## NbSn gate on amorphous ZrO2
ML-r2SCAN meta-GGA results
remark: a learned potential made the glass
rigid work of separation: 0.66 J m-2

## Ca3Sc on amorphous Al2O3 with 2 O/nm² between them
ML-r2SCAN meta-GGA results
remark: a learned potential made the glass
rigid work of separation: 3.14 J m-2

## crystalline Hf3VN4 gate on amorphous HfO2
ML-r2SCAN meta-GGA results
remark: a learned potential made the glass
rigid work of separation: 2.47 J m-2

## Pt3Os gate on amorphous HfO2
ML-r2SCAN meta-GGA results
remark: a learned potential made the glass
rigid work of separation: 1.60 J m-2

## Ta3Co on amorphous HfO2 with 4.5 O/nm² between them
ML-r2SCAN meta-GGA results
remark: a learned potential made the glass
rigid work of separation: 3.38 J m-2

## crystalline Cr3Nb gate on amorphous HfO2, interfacial oxygen 4.5 nm⁻²
ML-r2SCAN meta-GGA results
remark: a learned potential made the glass
rigid work of separation: 3.05 J m-2

## largely disordered Zr3Pt gate on amorphous HfO2
ML-r2SCAN meta-GGA results
remark: a learned potential made the glass
rigid work of separation: 3.89 J m-2

## crystalline HfTi on amorphous Al2O3
ML-r2SCAN meta-GGA results
remark: a learned potential made the glass
rigid work of separation: 4.25 J m-2

## AlV on amorphous Al2O3
ML-r2SCAN meta-GGA results
remark: a learned potential made the glass
rigid work of separation: 1.49 J m-2

## crystalline OsTa gate on amorphous SiO2
ML-r2SCAN meta-GGA results
remark: a learned potential made the glass
rigid work of separation: 2.35 J m-2

## crystalline TiNbC2 gate on amorphous HfO2, interfacial oxygen 4.5 nm⁻²
ML-r2SCAN meta-GGA results
remark: a learned potential made the glass
rigid work of separation: 3.27 J m-2

## crystalline Y3WN4 on amorphous ZrO2 with 2 O/nm² between them
ML-r2SCAN meta-GGA results
remark: a learned potential made the glass
rigid work of separation: 4.31 J m-2

## crystalline TaZrN2 gate on amorphous HfO2
ML-r2SCAN meta-GGA results
remark: a learned potential made the glass
rigid work of separation: 1.23 J m-2

## Au3Si on amorphous HfO2
ML-r2SCAN meta-GGA results
remark: a learned potential made the glass
rigid work of separation: 1.36 J m-2

## Ga3Cu gate on amorphous HfO2
ML-r2SCAN meta-GGA results
remark: a learned potential made the glass
rigid work of separation: 0.77 J m-2

## largely disordered Ti3Ir gate on amorphous HfO2, interfacial oxygen 2 nm⁻²
ML-r2SCAN meta-GGA results
remark: a learned potential made the glass
rigid work of separation: 4.34 J m-2